Surrogate-model predictions

| formula | functional | remark | work of separation [J/m²] |
|---|---|---|---|
| Pnma ZrPtGe(001) on Im-3m Li(100) | ML-predicted r²SCAN+rVV10 | - | 2.38 |
| Pmmn Cu3Ge(100) on Fm-3m Al(111) | ML-predicted r²SCAN+rVV10 | - | 2.16 |
| film of trigonal NiTe2(0001) on rhombohedral SrCN2(11-20) | ML-predicted r²SCAN+rVV10 | this method failed a lab check: work of separation | 0.41 |
| film of W(110) [Im-3m] on tetragonal MgGeP2(110) | ML-predicted r²SCAN+rVV10 | this method failed a lab check: work of separation | 3.04 |
| film of cubic PaAs(100) on cubic ScPd3(100) | ML-predicted r²SCAN+rVV10 | - | 3.29 |
| film of rhombohedral RbHoO2(10-14) on rhombohedral RbDyO2(10-14) | ML-predicted r²SCAN+rVV10 | - | 1.55 |
| film of cubic NaI(100) on cubic LaP(100) | ML-predicted r²SCAN+rVV10 | - | 0.29 |
| film of tetragonal TiAlN2(001) [rock salt (100)] on cubic ThNiSn(110) | ML-predicted r²SCAN+rVV10 | this method failed a lab check: work of separation | 1.8 |
| Cmcm ZrSi(001) on P-6m2 WN(0001) | ML-predicted r²SCAN+rVV10 | - | 4.88 |
| Pm-3m TlCl(100) on P63mc GaN(10-10) | ML-predicted r²SCAN+rVV10 | - | 0.47 |
| film of monoclinic NbSe3(001) on tetragonal LiOH(001) | ML-predicted r²SCAN+rVV10 | this method failed a lab check: work of separation | 0.23 |
| film of tetragonal Y2BiO2(001) on orthorhombic GdScO3(001) | ML-predicted r²SCAN+rVV10 | this method failed a lab check: work of separation | 1.64 |
| Bi(0001)/wolframite-structured InTaO4(−111) stack | ML-predicted r²SCAN+rVV10 | this method failed a lab check: a work of adhesion's change between two substrates | 0.43 |
| film of orthorhombic InBr(010) on monoclinic TiS3(001) | ML-predicted r²SCAN+rVV10 | - | 0.32 |
| film of hexagonal YCu5(0001) on tetragonal CoGa3(001) | ML-predicted r²SCAN+rVV10 | - | 2.9 |
| film of orthorhombic Mo2C(101) on tetragonal HfO2(101) | ML-predicted r²SCAN+rVV10 | this method failed a lab check: work of separation | 1.96 |
| film of cubic LuPd(110) on cubic YZn(110) | ML-predicted r²SCAN+rVV10 | - | 2.72 |
| film of tetragonal NbAs(001) on tetragonal W2B(001) | ML-predicted r²SCAN+rVV10 | - | 4.87 |
| film of cubic Na(100) on tetragonal MnO2(100) | ML-predicted r²SCAN+rVV10 | this method failed a lab check: work of separation | 1.7 |
| P63/mmc Nd(0001) on P63mc ZnO(0001)A | ML-predicted r²SCAN+rVV10 | this method failed a lab check: work of separation | 3.6 |
| film of monoclinic Ni3Sn4(001) on orthorhombic OsP2(101) | ML-predicted r²SCAN+rVV10 | this method failed a lab check: work of separation | 2.33 |
| Cmmm BiTi8O7(010) on P6/mmm YCo5(10-10) | ML-predicted r²SCAN+rVV10 | - | 2.75 |
| film of cubic HoRh(100) on cubic Th(111) | ML-predicted r²SCAN+rVV10 | - | 3.78 |
| film of cubic LaNi2(111) on tetragonal TiAl3(001) | ML-predicted r²SCAN+rVV10 | - | 2.59 |